Surrogate-model predictions

Q: What does ML-estimated r2SCAN+rVV10 give for ScS(100) grown on ScF<sub>3</sub>(100) (remark: this method failed a lab check: work of separation)?
A: The ideal work of separation is 0.51 J/m^2.

Task: estimate the ML-estimated r2SCAN+rVV10 result for Ta<sub>2</sub>Ni(110) grown on Ti<sub>3</sub>Al(0001).
Answer: ideal work of separation 5 J/m^2

Task: estimate the ML-estimated r2SCAN+rVV10 result for Gd<sub>2</sub>BiO<sub>2</sub>(001) grown on ZrN(100).
Answer: ideal work of separation 1.83 J/m^2

Q: What does ML-estimated r2SCAN+rVV10 give for SrMg(100) grown on YSi(010)?
A: The ideal work of separation is 1.52 J/m^2.